Approximate values from a learned model for real and hypothetical materials (not simulated directly)

According to ML-r2SCAN meta-GGA, BaTiCo₂O₆ [P-42m] has an average lattice thermal conductivity κL at room temperature without isotope scattering (Boltzmann transport equation, r2SCAN) of 5.5 W m⁻¹ K⁻¹.